At the ML-r2SCAN level, CaSi₄O₉ [P-6c2] shows a valence-band hole effective mass of 2.88 m_e.
At the ML-HSE06 with spin-orbit coupling where it matters, averaged at 300 K, over all directions level, Tl3In3SiS8 [Cc] (carriers: holes) shows a HSE06 mean hole effective mass m_h* of 1.30 m_e.
At the ML-r2SCAN level, Nb₂FeRuSb₂ [Pm] shows a valence-band hole effective mass of 0.91 m_e.
According to ML-r2SCAN, RbSrH₂F [P4/mmm] has a valence-band hole effective mass of 0.87 m_e.